Surrogate-model predictions

Pnma PtGe(001) on Fdd2 Sr3As4(110) by ML-r2SCAN+rVV10 (remark: this method failed a lab check: work of separation) → work of interfacial separation 1.36 J/m2